# Surrogate-model predictions for known or invented materials (not first-principles results)

Calculations on amorphous Ge72Ta28 oxide with ML-r2SCAN+rVV10 (remark: a learned potential made the glass) yield a tensile modulus of 60 GPa. Calculations on melt-quenched amorphous Si0.808C0.192:H (27 at.% H, mass density 1.749 g cm⁻³) with ML-r2SCAN+rVV10 (remark: a learned potential made the glass) yield a tensile modulus of 57 GPa. Calculations on melt-quenched amorphous Hf-La-Si-O (cation ratio Hf:La:Si = 69:22:9) with ML-r2SCAN+rVV10 (remark: a learned potential made the glass) yield a tensile modulus of 120 GPa. With ML-r2SCAN+rVV10, we obtain for amorphous Ag36S24Se40 (remark: a learned potential made the glass) a tensile modulus of 30.7 GPa. Calculations on amorphous Se64Al26Ti10 oxide with ML-r2SCAN+rVV10 (remark: a learned potential made the glass) yield a tensile modulus of 49.2 GPa. Calculations on melt-quenched amorphous Hf-Lu-Sr-O (cation ratio Hf:Lu:Sr = 59:30:11) with ML-r2SCAN+rVV10 (remark: a learned potential made the glass) yield a tensile modulus of 124 GPa. Calculations on melt-quenched amorphous yttrium-germanium-selenium (16 at.% Y, 58 at.% Ge and 26 at.% Se) with ML-r2SCAN+rVV10 (remark: a learned potential made the glass) yield a tensile modulus of 63 GPa. With ML-r2SCAN+rVV10, we obtain for melt-quenched amorphous Si-Al-Y-O (cation ratio Si:Al:Y = 40:32:28) (remark: a learned potential made the glass) a tensile modulus of 98 GPa. Calculations on melt-quenched amorphous In-Zn-Ga-Sn-O (cation ratio In:Zn:Ga:Sn = 36:24:20:20) with ML-r2SCAN+rVV10 (remark: a learned potential made the glass) yield a tensile modulus of 111 GPa. With ML-DFT-r2SCAN, we obtain for amorphous titanium-iron (53 at.% Ti and 47 at.% Fe) (remark: a learned potential made the glass; the modulus is about 15% above a fully relaxed glass's) a tensile modulus of 106 GPa. Calculations on melt-quenched amorphous Ta-Ti-Pb-O (cation ratio Ta:Ti:Pb = 52:37:11) with ML-r2SCAN+rVV10 (remark: a learned potential made the glass) yield a tensile modulus of 87 GPa. With ML-r2SCAN+rVV10, we obtain for melt-quenched amorphous Hf22.9La14O55.5N7.6 (remark: a learned potential made the glass) a tensile modulus of 113 GPa. Calculations on amorphous As14Li27Se59 with ML-r2SCAN+rVV10 (remark: a learned potential made the glass) yield a tensile modulus of 22.8 GPa. Calculations on amorphous W44Ir48Ta8 with ML-DFT-r2SCAN (remark: a learned potential made the glass; the modulus is about 15% above a fully relaxed glass's) yield a tensile modulus of 217 GPa. Calculations on amorphous As36Sn24Se20Ti20 with ML-r2SCAN+rVV10 (remark: a learned potential made the glass) yield a tensile modulus of 43.1 GPa. Calculations on melt-quenched amorphous Si33.4Ca7.3O29.6N29.6 with ML-r2SCAN+rVV10 (remark: a learned potential made the glass) yield a tensile modulus of 135 GPa. Calculations on amorphous Hf75Co25 oxide with ML-r2SCAN+rVV10 (remark: a learned potential made the glass) yield a tensile modulus of 141 GPa. With ML-r2SCAN+rVV10, we obtain for melt-quenched amorphous aluminum-arsenic-tellurium-selenium (21 at.% Al, 36 at.% As, 28 at.% Te and 15 at.% Se) (remark: a learned potential made the glass) a tensile modulus of 27.8 GPa. With ML-DFT-r2SCAN, we obtain for amorphous Ni82Si14W4 (remark: a learned potential made the glass; the modulus is about 15% above a fully relaxed glass's) a tensile modulus of 132 GPa. With ML-r2SCAN+rVV10, we obtain for amorphous Ge22As46Te32 (remark: a learned potential made the glass) a tensile modulus of 26.1 GPa. Calculations on melt-quenched amorphous B/Y/Na-doped SiO2 (4 cation % B, 3 cation % Y and 3 cation % Na) with ML-r2SCAN+rVV10 (remark: a learned potential made the glass) yield a tensile modulus of 64 GPa. Calculations on melt-quenched amorphous P/Ge-doped SiO2 (11 cation % P and 4 cation % Ge) with ML-r2SCAN+rVV10 (remark: a learned potential made the glass) yield a tensile modulus of 64 GPa. Calculations on melt-quenched amorphous Si22.8Y9.2Mg7.5Al4.4O21.3N34.8 with ML-r2SCAN+rVV10 (remark: a learned potential made the glass) yield a tensile modulus of 156 GPa. Calculations on amorphous H54Si11C10N25 at 1.831 g/cm³ with ML-r2SCAN+rVV10 (remark: a learned potential made the glass) yield a tensile modulus of 63 GPa.